A fitted model's guesses (not calculations):

## RbBe2(InO3)F2 in R32
ML-r²SCAN results
frequency of the uppermost LO branch as q → 0: 1040 cm^-1

## BaCaO2 in Pc
ML-r²SCAN results
IR intensity of the most intense mode: 471 km/mol